Machine-learned estimates follow: all values approximate what the named method would give, and none is a calculation or measurement. Some random noise has been added.

If ML-r2SCAN+rVV10 is used for a layer of Nb(110) on a substrate of TiN(110) (rock salt structure) with Al at a dose of 1.1e15 cm^-2 sandwiched between them (remark: this method has passed no lab check, and failed one on pairs that react), the resulting work of separation (relaxed separated slabs minus the joined interface, per unit area, with the impurity on its preferred side) is about 3.13 J/m2.
Going by ML-r2SCAN, the film-substrate work of separation (including relaxation, with the impurity remaining on the surface where it is more stable) for Rh(111) on X1 oxyorthosilicate-type La2SiO5(100) with H impurities at 2.9e14 cm⁻² where the two meet (remark: not checked against measurements) should be 0.7 J/m².
Question: For W(110) in contact with Co-ended CoSi(111) (FeSi structure) across an interface containing B impurities at 1.3e15 cm⁻² (remark: not checked against measurements), what is the relaxed separation work (lower of the values for leaving the impurity on the film or on the substrate) in ML-r2SCAN? Answer: 3.2 J/m².
ML-r2SCAN film-substrate work of separation (including relaxation, with the impurity remaining on the surface where it is more stable) for the Al(111)/B-ended VB2(0001) (aluminium diboride structure) interface after the addition of S impurities at 1.1e15 cm⁻² (remark: not checked against measurements): about 0.02 J/m2.
System: a layer of Ag(001) on a substrate of W2C(111) (ζ-Fe2N structure) with 8.2 atoms of P per square nanometre sandwiched between them (remark: not checked against measurements); functional: ML-r2SCAN; relaxed interfacial work of separation: about 1.1 J/m².
